Surrogate-model predictions for known or invented materials

ML-r²SCAN+U run on YMn2Co2Ni3O12 in C2/c, T/K = 300 finished: monoisotopic lattice thermal conductivity = 14.4 W m⁻¹ K⁻¹
ML-r2SCAN run on BaCrHfO6 in P21/m, at 300 K finished: monoisotopic lattice thermal conductivity = 1.22 W m⁻¹ K⁻¹
ML-r²SCAN+U run on RbNbB2O6 in I-4m2, T/K = 300 finished: monoisotopic lattice thermal conductivity = 2.84 W m⁻¹ K⁻¹
ML-r2SCAN run on Ra2YbSbO6 in Fm-3m, T/K = 300 finished: monoisotopic lattice thermal conductivity = 6.3 W m⁻¹ K⁻¹
ML-r²SCAN+U run on TiFe3S8 in P1, at 300 K finished: monoisotopic lattice thermal conductivity = 17.2 W m⁻¹ K⁻¹
ML-r²SCAN+rVV10 run on KBiGeSe4 in P21, T/K = 300 finished: monoisotopic lattice thermal conductivity = 0.52 W m⁻¹ K⁻¹
ML-r²SCAN+rVV10 run on Ti2Fe3Cu3S7 in F-43m, T/K = 300 finished: monoisotopic lattice thermal conductivity = 3.4 W m⁻¹ K⁻¹
ML-r2SCAN run on DyAgS2 in P-421m finished: isotope-pure κph at room temperature, averaged over directions (BTE, r2SCAN) = 1.59 W m⁻¹ K⁻¹
ML-r2SCAN run on NbGa2FeMoO10 in Pm, T/K = 300 finished: monoisotopic lattice thermal conductivity = 4.4 W m⁻¹ K⁻¹
ML-r2SCAN run on Ba10Mg3P2N12 in P21, T/K = 300 finished: monoisotopic lattice thermal conductivity = 1.23 W m⁻¹ K⁻¹
ML-r²SCAN+rVV10 run on PTe in P-1, at 300 K finished: monoisotopic lattice thermal conductivity = 0.86 W m⁻¹ K⁻¹
ML-r²SCAN+rVV10 run on Zn2Sn2SbAs3 in C2, T/K = 300 finished: monoisotopic lattice thermal conductivity = 13.5 W m⁻¹ K⁻¹
ML-r2SCAN run on CuFe2InSe4 in I-42m, T/K = 300 finished: monoisotopic lattice thermal conductivity = 7.2 W m⁻¹ K⁻¹
ML-r2SCAN run on Ba12ZrTiO16 in Fm-3m finished: isotope-pure κph at room temperature, averaged over directions (BTE, r2SCAN) = 1.48 W m⁻¹ K⁻¹
ML-r²SCAN+rVV10 run on PdSiSe3 in C2/m, T/K = 300 finished: monoisotopic lattice thermal conductivity = 10.0 W m⁻¹ K⁻¹
ML-r2SCAN run on Tm2CuSiO6 in P21/m, T/K = 300 finished: monoisotopic lattice thermal conductivity = 4.9 W m⁻¹ K⁻¹